# Neural-network predictions for real and hypothetical materials (not first-principles results)

With ML-r2SCAN, we obtain for tetragonal Zn4N2BrCl (I-42m, No. 121) a shear modulus of 30 GPa. Calculations on tetragonal ordered TiIn0.2Ga0.8 (I4/mmm, No. 139) with ML-r2SCAN yield a shear modulus of 71 GPa. With ML-LDA, we obtain for Cu4Ni4Bi (P-1) a shear modulus of 49 GPa. Calculations on tetragonal PtRu4BeTiZr5 (P4/mmm, No. 123) with ML-r2SCAN yield a shear modulus of 79 GPa.